All values below are estimates from a machine-learned model of what the named method would give, not calculations or measurements. Some random noise has been added.

Density functional theory with estimated r²SCAN+rVV10 puts the relaxed separation energy per unit area for the Au(111)/Mo-terminated MoB2(0001) interface after the addition of sulfur at an areal density of 12.7 nm^-2 (remark: this method has passed no lab check, and failed one on pairs that react) at about 0.3 J/m^2.
Here the attachment energy (one extra neutral interstitial joining a neutral cluster, positive if bound) for the complex formed when the N_i defect joins a cluster of four Sb substituted next to a vacancy in germanium is given by estimated HSE06 as 1.02 eV.
Within the estimated HSE06 approximation, the binding energy (neutral pair from neutral constituents, energy released on pairing) for As incorporated on the Si sublattice next to Co in an interstitial position (As_Si–Co_i) in zinc blende Si0.5Ge0.5 (F-43m, #216, modeled as an ordered alloy) takes the value about 0.45 eV.
The predicted relaxed interfacial work of separation for the Ru(0001)/MoO2(100) interface with carbon at 1/4 monolayer coverage (remark: this method has passed no lab check, and failed one on pairs that react), using estimated r²SCAN+rVV10, is 1.6 J/m^2.
Turning to one aluminum atom in place of a host Si atom where La0.9Ga0.1O1.5 meets SiGe(100) (remark: an idealized interface; a learned potential made the glass), the estimated r2SCAN interface segregation energy (lowest-energy interface site minus semiconductor bulk site) amounts to -0.3 eV.
When a pair made of titanium at an interstitial site and rhenium at a substitutional site in α-Ge is treated with estimated HSE06, the association energy for neutral defects (energy released on pairing) is about 2.57 eV.
For the work of adhesion (energy per area to part the interface into relaxed surfaces, leaving the impurity where the energy is lower) for the interface between Cu(111) and MoO3(100) containing 3.5 zirconium atoms per square nanometre (remark: not checked against measurements), the estimated r2SCAN value is 0.8 J/m^2.
We consider AgMg(110) on MoB2(10-14) with 2/3 ML of chlorine trapped beneath the film (remark: this method has passed no lab check, and failed one on pairs that react), for which the estimated r²SCAN+rVV10 film-substrate work of separation (including relaxation, with the impurity remaining on the surface where it is more stable) is about 0.5 J/m^2.
What does estimated HSE06 give for the E_bind (positive if bound) for neutral defects of the Na interstitial next to Se incorporated on the N sublattice in h-BN? 0.1 eV.
Within the estimated r2SCAN approximation, the energy of segregation (dopant at the optimal interface site minus dopant in the semiconductor) for cobalt at an interstitial site where LaGe (relaxed from COD 7222537) meets SiGe(110) (remark: an idealized interface) takes the value -1.1 eV.
With exchange and correlation described by estimated HSE06, the binding energy of the complex (neutral pair from neutral constituents, > 0 is attractive) for a defect pair of substitutional silver on the germanium site and substitutional sulfur on the silicon site in zinc-blende Si₀.₅Ge₀.₅ (an ordered alloy) is 2.6 eV.
For reference, the estimated HSE06 pairing energy for neutral defects (energy cost of separating the pair) for Ba on Si's site next to interstitial H in α-quartz SiO2 (P3221) is 6.68 eV.
Note on a substitutional Sr impurity at the Si site paired with vanadium in an interstitial position in zinc blende SiGe (F-43m, ordered alloy phase): binding energy (positive if they attract) (between neutral defects) with estimated HSE06 is 2.42 eV.
The estimated r2SCAN functional places the interfacial segregation energy (energy at the preferred interface site, taking the semiconductor interior as zero) for substitutional carbon at the buried interface of RhSi-covered SiGe(100) (remark: an idealized interface) at -1.29 eV.
With estimated HSE06, the association energy (energy released on pairing) for neutral defects for Co on Al's site next to interstitial Cl in wurtzite AlN (P63mc) is 2.7 eV.
Result for Ag(111) deposited over 11.5 atoms/nm² of chlorine on ZrN(001) (remark: this method has passed no lab check, and failed one on pairs that react), estimated r²SCAN+rVV10 level, work of separation (relaxed, with the impurity staying on whichever surface gives the lower energy): about 0.97 J/m^2.
For reference, the estimated r²SCAN+rVV10 relaxed separation work (lower of the values for leaving the impurity on the film or on the substrate) for the Cr(110)/NaTaO3(001) interface with a sheet density of 8.6e14 fluorine atoms per cm² (remark: this method failed a lab check: a work of adhesion's change between two substrates) is 1.2 J/m^2.
